ML estimates for materials that may not exist

* PbIn8O8 (Fm-3m): ML-r2SCAN (remark: without LO-TO splitting) highest Γ-point phonon frequency 560 cm-1
* Ge-La-Sr-Al-O-N glass (cation ratio Ge:La:Sr:Al = 67:23:7:3, N/(N+O) = 0.15): an ML model of a learned potential mass density (ρ) 4.5 g/cc
* hexagonal Lu₄AsP₃Pd₃Pt (P6₃/mmc): ML-r2SCAN ω_p 2.9 eV
* copper(001)/lithium niobate (112̄0): ML-r²SCAN+rVV10 with HSE06 band edges Schottky barrier height for electrons 0.8 eV
* orthorhombic Ag₂MgScF₇ (Imm2): ML-r²SCAN+U (remark: without LO-TO splitting) highest Γ-point phonon frequency 565 cm-1
* amorphous Zn37Sb24Sn21W18 oxide: ML-r²SCAN with HSE06's shift (remark: a learned potential made the glass; this method failed a lab check) estimated Tauc gap 3.5 eV
* orthorhombic ZrMnCoB₅ (Cmmm): ML-r2SCAN bulk modulus B 241 GPa
* germanium telluride (100) [Fm3̄m]/copper gallium sulfide (110) [I4̄2d] heterojunction: ML-r²SCAN+rVV10 with HSE06 band edges VBM of GeTe relative to CuGaS₂ 1.0 eV
* triclinic AuAsAt (P1̄): ML-r²SCAN and r²SCAN+rVV10 high-frequency dielectric constant ε_∞ 13
* WN2 (P-6m2): ML-r2SCAN total (electronic + ionic) dielectric constant 15
* HfSnNbOx glass (Hf:Sn:Nb = 69:17:14): ML-r²SCAN+rVV10 (remark: a learned potential made the glass) mass density (ρ) 8.2 g/cc
* CdS₀.₃₇₅Se₀.₆₂₅–In₀.₉₃₇₅Ga₀.₀₆₂₅As₀.₁₈₇₅P₀.₈₁₂₅ heterointerface, coherently strained to (001)-oriented InP: ML-HSE06 + SOC (remark: this method failed a lab check) CBM of In₀.₉₃₇₅Ga₀.₀₆₂₅As₀.₁₈₇₅P₀.₈₁₂₅ relative to CdS₀.₃₇₅Se₀.₆₂₅ 0.2 eV
* Hf7Ti16Mn8Zn (P2/m): ML-r2SCAN estimated bandgap energy 0.0 eV
* LaWOx glass (La:W = 52:48): ML-r²SCAN with HSE06's shift (remark: a learned potential made the glass; this method failed a lab check) estimated Tauc gap 4.5 eV
* cubic YFe₄As₁₂ (Im3̄): ML-r2SCAN (remark: without LO-TO splitting) highest Γ-point phonon frequency 301 cm-1
* In₀.₈₁₂₅Al₀.₁₈₇₅P–Al₀.₇₅Ga₀.₂₅As heterointerface, coherently strained to (110)-oriented InP: ML-HSE06 + SOC (remark: this method failed a lab check) CBM of Al₀.₇₅Ga₀.₂₅As relative to In₀.₈₁₂₅Al₀.₁₈₇₅P 0.3 eV
* amorphous Ag73Mg19Sn8 oxide: ML-r2SCAN (remark: a learned potential made the glass) static relative permittivity 15
* barium antimonate (101̄1) [P3̄1m] covered by titanium diselenide (0001) [P3̄m1]: ML-r²SCAN+rVV10 (remark: this method failed a lab check) work per unit area to separate the interface into two free surfaces 0.3 J/m²
* triclinic Li₂Pt₃O₇ (P1̄): ML-r²SCAN+U formation energy from the elements -1.1 eV per atom
* orthorhombic Li₃GeBO₅ (Pna2₁): ML-r²SCAN0 estimated bandgap energy 7.6 eV
* cubic potassium cesium antimonide, substitutional Dy on the K site (Dy(K)): ML-HSE06 (remark: further charges may be stable; 4f levels left out) ε(+1/0) − E_v 1.7 eV
* a-Be₂Y₂O₅ deposited on InAlAs₂: ML-r²SCAN with hybrid band edges (remark: a learned potential made the glass; this method failed a lab check) conduction-band offset ΔE_c (Be₂Y₂O₅ relative to InAlAs₂) 2.2 eV
* Lu6Al2NO (Fm-3m): ML-r2SCAN ω_p 3.4 eV
* Hf-Al-O-N glass (cation ratio Hf:Al = 90:10, N/(N+O) = 0.35): ML-r²SCAN with HSE06's shift (remark: a learned potential made the glass; this method failed a lab check) estimated Tauc gap 3.6 eV
* ZrVSi on AlGaN2(0001): ML-r²SCAN with HSE06 band edges (remark: this method failed a lab check) Schottky barrier height for electrons 0.9 eV
* BeHf4TiCo5Sb5Te (P3m1): ML-r2SCAN formation energy from the elements -0.6 eV per atom
* trigonal RbNd₂TlHg₂F₁₂ (P3), (101̄0) surface: ML-r2SCAN γ_surf 0.4 J/m²
* tetragonal Ag₈CdZn₁₅B₈O₃₂ (I4̄): ML-evGW0 estimated bandgap energy 2.6 eV
* Be8Zn5Cd3Se16 (P63), (10-10) surface, from the bulk band edges: ML-HSE06 ionization potential (IP) 6.2 eV
* Al0.3125Ga0.6875As0.625Sb0.375/Al0.125Ga0.875As0.625Sb0.375 on GaAs(001): ML-HSE06 + SOC (remark: this method failed a lab check) CBM of Al₀.₁₂₅Ga₀.₈₇₅As₀.₆₂₅Sb₀.₃₇₅ relative to Al₀.₃₁₂₅Ga₀.₆₈₇₅As₀.₆₂₅Sb₀.₃₇₅ -0.1 eV
* monoclinic LuAsP₄ (P2₁/m), Lu self-interstitial (Luᵢ): ML-r²SCAN with HSE06 band edges (remark: further charges may be stable) ε(+1/0) − E_v 0.8 eV
* monoclinic MoNi (P2₁/m), (111̄) surface: ML-r2SCAN electron work function 4.7 eV